Crystal; Space group; Functional; Result
HfZrCu; #63; ML-PBEsol + SOC; ρ(300 K) 44 μΩ·cm
Sr2CoCrO6; #14; ML-r²SCAN+U; CBM effective mass 2.0 m₀